Estimated by a model fitted to DFT

We ran ML-predicted r2SCAN+rVV10 on Fe₃O₄(100) (Fd3̄m) on top of Co₂MnSn(100) (Fm3̄m) and found that its work of interfacial separation is 3.09 J/m^2. We ran ML-predicted r2SCAN+rVV10 on W(110) deposited on CaCO₃(101̄4) (remark: this method failed a lab check: a work of adhesion's change between two substrates) and found that its work of separation (WoS) is 0.88 J/m^2.